According to ML-DFT-r2SCAN, NbAl4Ni7Sn4 (Pc) has a longitudinal sound speed of 5.34 km/s.
According to ML-DFT-r2SCAN, orthorhombic NbCoRuRh (Pmmm) has a longitudinal sound speed of 6.12 km/s.